TaN(10-10) (P-62m) grown on rhombohedral CdCN2(01-12); ML-r2SCAN+rVV10 (remark: this method failed a lab check); interface separation energy: 2.43 J/m²
ScRh on GaN(0001); ML-DFT-r2SCAN; interfacial energy per unit area (γ_int): 1.24 J/m²
amorphous Zr0.62Nb0.28Bi0.1O2.09; ML-DFT-r2SCAN (remark: a learned potential made the glass); DC dielectric constant: 24.4
AsBaF7 [P-1], K substituting for Ba; ML-r2SCAN with HSE06 band edges (remark: further charges may be stable); (0/−) charge transition level above the VBM: 2.02 eV
Fe31Ga69 glass; ML-DFT-r2SCAN (remark: a learned potential made the glass; the modulus is about 15% above a fully relaxed glass's); Young's modulus: 90 GPa
Ce2KLiO5 [I4/mcm]; ML-DFT-r2SCAN; CBM effective mass: 31 m_e
CuO4Os [C2/m], (20-1) surface plane; ML-DFT-r2SCAN; adsorption energy of OOH calculated with the r²SCAN functional: 4.24 eV
BiFMg2Se3 [P1]; ML-DFT-HSE06; high-frequency dielectric constant ε∞: 7.02
BaIn2O4 [P21/c], H interstitial; ML-DD-RSH-CAM (remark: further charges may be stable); (+/0) charge transition level above the VBM: 3.80 eV
amorphous Hf0.42W0.38Ba0.2O2.18; ML-r2SCAN with HSE06's shift (remark: a learned potential made the glass; this method failed a lab check); predicted Eg (Tauc): 4.43 eV
YScCu2WO6 [C2/m]; ML-r2SCAN+U; CBM effective mass: 1.18 m_e
NiFe2Cl6 [C2/m], (20-1) surface, from the bulk band edges; ML-DFT-HSE06; ionization potential (IP): 7.22 eV
Y6V6C2S3N3 [C2/m]; ML-DFT-r2SCAN; predicted electronic band gap: 0.00 eV
AlGaN2(0001) contacted by YAg; ML-DFT-r2SCAN; interfacial energy per unit area (γ_int): 0.00 J/m²
Ta2AlC on AlGaAs2(110); ML-DFT-r2SCAN; interfacial energy per unit area (γ_int): 0.86 J/m²
orthorhombic MgB7(011) grown on monoclinic As2Se3(010); ML-r2SCAN+rVV10 (remark: this method failed a lab check); interface separation energy: 1.29 J/m²
amorphous Ta0.57Hf0.19Zr0.18Si0.06O2.285; ML-DFT-r2SCAN (remark: a learned potential made the glass); DC dielectric constant: 17.8
Te2GeSe4 [I-42m], (100) surface; an ML model of the study of adsorption in HSE06+D4 (starting from r2SCAN's structures); energy of adsorption of oxygen from D4-corrected HSE06: 1.81 eV
Lu3GeTeSe6 [Pc]; ML-DFT-r2SCAN; bulk modulus B: 44.9 GPa
amorphous Mg0.59Al0.41O1.205; ML-r2SCAN+rVV10 (remark: a learned potential made the glass); formation energy per atom: -3.04 eV per atom
CuAu(101)/CeO2(111); ML-r2SCAN+rVV10 with HSE06 band edges; n-SBH: 0.86 eV
CoMn2NPt [P4/mmm]; ML-DFT-r2SCAN; free-carrier plasma frequency: 3.29 eV
Pmn21 Cu2ZnSiS4(010) on P-421m BaSe3(100); ML-r2SCAN+rVV10 with HSE06 band edges; valence band offset of Cu2ZnSiS4 with respect to BaSe3: 0.32 eV
tetragonal CuAlS2(101) grown on tetragonal BaS3(101); ML-r2SCAN+rVV10 (remark: this method failed a lab check); interface separation energy: 0.72 J/m²
LiCu3O8 [C2/m]; ML-r2SCAN+U; hole eff. mass: 2.65 m_e
C3HfTi2 [C2/m], (001) surface plane; ML-DFT-r2SCAN; E_surf: 3.11 J/m²
single-layer MoS2/amorphous Ba0.5Nb0.5O1.27N0.32 interface; ML-r2SCAN with hybrid band edges (remark: a learned potential made the glass; this method failed a lab check); conduction band offset (Ba0.5Nb0.5O1.27N0.32 minus MoS2): 2.65 eV
AgCu2 [P-3m1], (10-10) surface plane; ML-DFT-r2SCAN; electron work function: 4.38 eV
AsCsSn [Cmc21]; ML-DFT-r2SCAN; modulus of rigidity: 12.2 GPa
amorphous Sb48Se33Si19; ML-r2SCAN with HSE06's shift (remark: a learned potential made the glass; this method failed a lab check); predicted Eg (Tauc): 0.62 eV
rhombohedral BaSnF6(11-20) grown on cubic ZnS(110); ML-r2SCAN+rVV10 (remark: this method failed a lab check); interface separation energy: 0.33 J/m²
Hf5Os6Ga2 [P-3m1]; ML-DFT-r2SCAN; free-carrier plasma frequency: 2.41 eV